Estimates, from a fitted model

Columns: ML-estimated electron affinity E_A [eV]; ML-estimated modulus of rigidity [GPa]
Ar0.95Lu0.05: 0.60, 2.22
Tb2Ga9As3Se12: 4.14, 23.6
BaCu2Ge0.92Sn0.08Se4: 3.75, 22.5
Al4As2O3: 3.64, 46.7
Si0.8Ge0.2O2: 2.94, 39.7
MgAl2Sb3: 3.76, 24.3
BiAgF4: 3.07, 20.0
WI6: 4.92, 7.2
CsLi2Sb: 1.69, 11.2
RbCdC3S3P3: 3.02, 7.7
CaNa2SiSe4: 2.81, 14.6
Ag2HgGeS4: 4.64, 17.0
Sn0.4Ge0.6S2: 4.35, 13.4
CH6NGeCl3: 2.88, 5.2
Ag2SnEuS4: 4.55, 16.7
As0.18P0.82 [Cmce]: 3.97, 22.3
SnSe0.3S0.7: 3.87, 21.1
ZnMo6O8: 3.77, 59
CH6NSnF3: 2.39, 8.3
ScBr3: 3.78, 10.0
Ar0.99Rb0.01: -0.36, 1.50
Ir0.6Pd0.4S1.95 [Pa-3]: 5.10, 47.5
K2DyCl5: 1.50, 9.6
NaCaSb: 2.47, 22.6